# Approximate values from a learned model for possibly hypothetical materials

When W3Bi on amorphous Al2O3 with 2 O/nm² between them is calculated with ML-r²SCAN (remark: a learned potential made the glass), the unrelaxed work of separation is 0.94 J/m^2.
When cubic Mg4Si10Pt7Rh3 [Im-3m] is calculated with ML-r²SCAN, the plasma energy ħω_p is 2.91 eV.
When a film of cubic RuAl(100) on cubic GaSb(111)A is calculated with ML-r²SCAN+rVV10 (remark: this method failed a lab check), the work of interfacial separation is 4.10 J/m^2.
When SrMo2O5 [R-3m] is calculated with ML-r²SCAN, the formation energy from the elements is -2.37 eV/atom.
When a-Te-Si-In (37 at.% Si and 24 at.% In, balance Te) is calculated with ML-r²SCAN+rVV10 (remark: a learned potential made the glass), the density ρ is 4.89 g/cm³.
We ran ML-r²SCAN+rVV10 on a learned potential's paths on S migration by the vacancy mechanism in GeS [Pnma] (charge: -2, path: the easiest) and found that its activation barrier for hopping is 0.72 eV.
When single-layer MoSSe (Se side down) in contact with ZrSiTe is calculated with ML-r²SCAN+rVV10, the unrelaxed work of separation W_sep is 0.29 J/m^2.
We ran ML-r²SCAN with HSE06 band edges on a substitutional Gd impurity at the Sr site in rhombohedral Sr3(PO4)2 [R-3m] (in the growth regime where the defect forms most readily) (remark: further charges may be stable) and found that its defect formation energy at mid-gap is -0.06 eV.